Predictions of a model fitted to DFT for possibly hypothetical materials:

1. bismuth rhodium sulfide Bi3RhS6 (P21/m, #11): ML-r²SCAN+rVV10 shifted to the HSE06 gap direct absorption edge (α = 10 μm⁻¹) 2.0 eV
2. Ag2Ru3Te3O16 (C2): ML-r²SCAN shifted to the HSE06 gap direct absorption edge (α = 10 μm⁻¹) 1.9 eV
3. Rb4BiPa3O12 (Im-3m): ML-r²SCAN shifted to the HSE06 gap + SOC direct absorption edge (α = 10 μm⁻¹) 3.5 eV
4. C14H20N2O3 (C2, #5): ML-r²SCAN+rVV10 shifted to the HSE06 gap direct absorption edge (α = 10 μm⁻¹) 5.3 eV
5. TiLi2GeSe2S2 (C2, #5): ML-r²SCAN shifted to the HSE06 gap direct absorption edge (α = 10 μm⁻¹) 1.5 eV
6. C12H34F2N2O2 (P-1): ML-r²SCAN+rVV10 shifted to the HSE06 gap direct absorption edge (α = 10 μm⁻¹) 8.5 eV
7. IrGd3S6 (P21/m): ML-r²SCAN+rVV10 shifted to the HSE06 gap direct absorption edge (α = 10 μm⁻¹) 2.3 eV
8. strontium yttrium silver sulfide SrYAgS3 (C2/m, #12): ML-r²SCAN+rVV10 shifted to the HSE06 gap direct absorption edge (α = 10 μm⁻¹) 3.5 eV
9. Na2GeTeSn2 (Imm2, #44): ML-r²SCAN+rVV10 shifted to the HSE06 gap direct absorption edge (α = 10 μm⁻¹) 1.3 eV
10. copper cobalt bromide CuCoBr4 (I-4, #82): ML-r²SCAN+U+rVV10 shifted to the HSE06 gap direct absorption edge (α = 10 μm⁻¹) 2.0 eV
11. NpSr2O2S2 (I4/mmm, #139): ML-r²SCAN shifted to the HSE06 gap direct absorption edge (α = 10 μm⁻¹) 3.5 eV
12. strontium ferrate(VI) (SrFeO4) (P21/c, #14): ML-r²SCAN shifted to the HSE06 gap direct absorption edge (α = 10 μm⁻¹) 3.3 eV
13. SrGeS2 (C2/m, #12): ML-r²SCAN+rVV10 shifted to the HSE06 gap direct absorption edge (α = 10 μm⁻¹) 2.3 eV
14. intermetallic KRb3Na2Bi2 (Pm, #6): ML-r²SCAN+rVV10 shifted to the HSE06 gap direct absorption edge (α = 10 μm⁻¹) 1.7 eV
15. Rb4PdP2Se8 (P21/c): ML-r²SCAN+rVV10 shifted to the HSE06 gap direct absorption edge (α = 10 μm⁻¹) 3.0 eV
16. HgAsTeO6 (C2/c, #15): ML-r²SCAN shifted to the HSE06 gap direct absorption edge (α = 10 μm⁻¹) 3.4 eV